Properties predicted by machine learning

When CuGaTe2(110) (I-42d)/Gd2Sn2O7(110) (Fd-3m) is calculated with ML-r²SCAN+rVV10 with HSE06 band edges (remark: 4f levels left out), the CBM of the film relative to the substrate is -0.5 eV. We ran ML-r²SCAN+rVV10 with HSE06 band edges on P-3m1 CaMg2Bi2(0001) on Ima2 Ca2Ga2O5(010) and found that its CBM of the film relative to the substrate is 0.1 eV. When BaS(100) (Fm-3m)/BiInO3(100) (Pna2_1) is calculated with ML-r²SCAN+rVV10 with HSE06 band edges, the CBM of the film relative to the substrate is -0.2 eV. We ran ML-r²SCAN+rVV10 with HSE06 band edges on I4/mcm Ba3TiS5(001) on F-43m AlAs(100) and found that its CBM of the film relative to the substrate is -0.2 eV. When Pnma MoO3(100) on P42/mnm SnO2(110) is calculated with ML-r²SCAN+rVV10 with HSE06 band edges, the CBM of the film relative to the substrate is -0.4 eV. We ran ML-r²SCAN+rVV10 with HSE06 band edges on CuAlSe2(103) (I-42d)/Ge(100) (Fd-3m) and found that its CBM of the film relative to the substrate is 0.4 eV. When NaF(100) (Fm-3m)/SrSnO3(001) (Pnma) is calculated with ML-r²SCAN+rVV10 with HSE06 band edges, the CBM of the film relative to the substrate is 2.7 eV. We ran ML-r²SCAN+rVV10 with HSE06 band edges on F-43m ThNiSn(110) on P63mc AlN(11-20) and found that its CBM of the film relative to the substrate is -2.6 eV. We ran ML-r²SCAN+rVV10 with HSE06 band edges on MgCl2(0001) (P-3m1)/Y3TaO7(110) (C222_1) and found that its CBM of the film relative to the substrate is 0.2 eV. We ran ML-r²SCAN+rVV10 with HSE06 band edges on R-3c AlF3(01-12) on Pnma NdBO3(101) (remark: 4f levels left out) and found that its CBM of the film relative to the substrate is -0.3 eV. When La2Zr2O7(110) (Fd-3m)/RuGa2(111) (Fddd) is calculated with ML-r²SCAN+rVV10 with HSE06 band edges, the CBM of the film relative to the substrate is 1.3 eV. When SrF2(111) (Fm-3m)/CsPbBr3(010) (Pnma), coincidence cell 2 is calculated with ML-r²SCAN+rVV10 with HSE06 band edges, the CBM of the film relative to the substrate is 3.1 eV. We ran ML-r²SCAN+rVV10 with HSE06 band edges on P21/c Ba3P14(010) on P-4m2 CdZnTe2(100) [zincblende (110)] and found that its CBM of the film relative to the substrate is 0.1 eV. When Tb2O2Te(101) (I4/mmm)/LaBO3(011) (Pnma) is calculated with ML-r²SCAN+rVV10 with HSE06 band edges (remark: 4f levels left out), the CBM of the film relative to the substrate is -1.5 eV. When HgCdTe2(100) (P-4m2) [zincblende (110)]/GeO2(110) (P4_2/mnm) is calculated with ML-r²SCAN+rVV10 with HSE06 band edges, the CBM of the film relative to the substrate is -0.3 eV. When Cmc21 Si2N2O(110) on Cmcm DyCl3(010) is calculated with ML-r²SCAN+rVV10 with HSE06 band edges (remark: 4f levels left out), the CBM of the film relative to the substrate is 3.6 eV. We ran ML-r²SCAN+rVV10 with HSE06 band edges on Li3As(0001) (P6_3/mmc)/CdS(10-10) (P6_3mc) and found that its CBM of the film relative to the substrate is 0.5 eV. When CsS(010) (Immm)/Si(110) (Fd-3m), coincidence cell 2 is calculated with ML-r²SCAN+rVV10 with HSE06 band edges, the CBM of the film relative to the substrate is 0.7 eV. We ran ML-r²SCAN+rVV10 with HSE06 band edges on MnF2(100) (P4_2/mnm)/TiO2(110) (P4_2/mnm) and found that its CBM of the film relative to the substrate is 1.9 eV. When ZnWO4(010) (P2/c)/BAs(110) (F-43m) is calculated with ML-r²SCAN+rVV10 with HSE06 band edges, the CBM of the film relative to the substrate is -0.9 eV. When Fm-3m Li2O(111) on P-3m1 CaCd2Sb2(0001) is calculated with ML-r²SCAN+rVV10 with HSE06 band edges, the CBM of the film relative to the substrate is 3.4 eV. We ran ML-r²SCAN+rVV10 with HSE06 band edges on C2/c Nb2O5(100) on Cmce Bi2TeO6(010) and found that its CBM of the film relative to the substrate is 0.9 eV. When InSe(0001) (P-6m2)/La2SiO5(100) (P2_1/c) is calculated with ML-r²SCAN+rVV10 with HSE06 band edges, the CBM of the film relative to the substrate is -4.4 eV. We ran ML-r²SCAN+rVV10 with HSE06 band edges on Mg2Si(111) (Fm-3m)/NaCl(100) (Fm-3m) and found that its CBM of the film relative to the substrate is -1.1 eV. When Si3Ge(112) (P-4m2) [diamond structure (110)]/ScPtSb(110) (F-43m) is calculated with ML-r²SCAN+rVV10 with HSE06 band edges, the CBM of the film relative to the substrate is -0.5 eV. We ran ML-r²SCAN+rVV10 with HSE06 band edges on TmN(100) (Fm-3m)/NdPdBi(110) (F-43m) (remark: 4f levels left out) and found that its CBM of the film relative to the substrate is -0.3 eV. We ran ML-r²SCAN+rVV10 with HSE06 band edges on CdBr2(0001) (P6_3mc) [4H polytype]/SnS(100) (Pnma) and found that its CBM of the film relative to the substrate is -0.5 eV. We ran ML-r²SCAN+rVV10 with HSE06 band edges on HgCdO2(11-1) (C2/m)/YN(100) (Fm-3m) and found that its CBM of the film relative to the substrate is -0.8 eV. We ran ML-r²SCAN+rVV10 with HSE06 band edges on P42/mcm AgTaF6(001) on P42/mnm MnF2(100) and found that its CBM of the film relative to the substrate is -0.7 eV. We ran ML-r²SCAN+rVV10 with HSE06 band edges on NaMgAs(001) (P4/nmm)/SnSe(100) (Pnma) and found that its CBM of the film relative to the substrate is 1.0 eV. We ran ML-r²SCAN+rVV10 with HSE06 band edges on Fm-3m SrF2(110) on Immm K2PtS2(011) and found that its CBM of the film relative to the substrate is 1.6 eV. When TlSe(110) (I4/mcm)/As2S3(010) (P2_1/c) is calculated with ML-r²SCAN+rVV10 with HSE06 band edges, the CBM of the film relative to the substrate is -0.5 eV.